All values below are estimates from a machine-learned model of what the named method would give, not calculations or measurements. Some random noise has been added.

The segregation energy (negative when the best interface site is more stable than a site inside the semiconductor) for Co at an interstitial site where Pb meets Si (001) (remark: an idealized interface), according to ML-predicted DFT (r2SCAN), is -1.45 eV.
ML-predicted DFT (r2SCAN) puts the interface segregation energy (lowest-energy interface site minus semiconductor bulk site) for In occupying one Ge site sitting between the GdSi film and the Ge (001) surface (remark: an idealized interface) at -1.35 eV.
Checked the ML-predicted DFT (r2SCAN) dopant segregation energy for interstitial Zr at the interface of Si (001) with an overlayer of SiO2 (remark: an idealized interface; a learned potential made the glass) and got about -0.10 eV.
The entry for Bi on a host lattice site at the Si (001) face beneath a layer of Ni3Sn4 (remark: an idealized interface) records the ML-predicted DFT (r2SCAN) dopant segregation energy as -0.96 eV.
If ML-predicted DFT (r2SCAN) is used for interstitial S at the Si (110) face beneath a layer of IrSn2 (relaxed from COD 9009019) (remark: an idealized interface), the resulting segregation energy is about -1.7 eV.
With ML-predicted DFT (r2SCAN), the segregation energy (energy change on moving the dopant from inside the semiconductor to its most stable interface site) for one O atom in an interstitial position at an interface site in the Hf2La2O7/Si (001) stack (remark: an idealized interface; a learned potential made the glass) is -1.2 eV.
Q: What is the ML-predicted DFT (r2SCAN) interface segregation energy (lowest-energy interface site minus semiconductor bulk site) for the Sc_i defect at the ZrRh3/Si (001) interface (remark: an idealized interface)? A: -2.9 eV.
